# Values estimated by a neural network for real and hypothetical materials (not first-principles results)

Ba3Ir(CN)3 [P63/m], S on the N site (S_N), in the growth that favours it most by ML-r2SCAN with HSE06 band edges (remark: further charges may be stable) → formation energy (EF = Eg/2) 3.1 eV
ZnFe3Si2F16 [P4/n] by ML-r2SCAN+U+rVV10 → predicted band gap 3.4 eV
ScPa2TaGeSO9 [P-1] by ML-r2SCAN+rVV10 → hole eff. mass 2.4 m₀
C28H16Cu2FeN12 [P-1], Se on N's site by ML-hybrid DFT (HSE06) (remark: further charges may be stable) → transition level ε(0/+) measured from the VBM 1.2 eV